Task: estimate the ML-DFT (r2SCAN) result for LaPdPt3B (space group P-3m1).
Answer: reflectance at a wavelength of 550 nm 55.7 %